Output of a DFT surrogate

We ran ML-r2SCAN with spin–orbit coupling on Ba<sub>3</sub>LuLa<sub>9</sub>O<sub>18</sub> (P6<sub>3</sub>/m) and found that its spin-orbit-induced spin splitting in the valence band is 0.00 meV.

We ran ML-r2SCAN with spin–orbit coupling on Cs3ZnSnTeAu (R-3m) and found that its spin-orbit-induced spin splitting in the valence band is 0.00 meV.

When P<sub>16</sub>H<sub>14</sub>O<sub>2</sub>S (P-1) is calculated with ML-r2SCAN with spin–orbit coupling, the spin-orbit-induced spin splitting in the valence band is 0.00 meV.

When GaOF (Pbcm) is calculated with ML-r2SCAN with spin–orbit coupling, the spin-orbit-induced spin splitting in the valence band is 0.00 meV.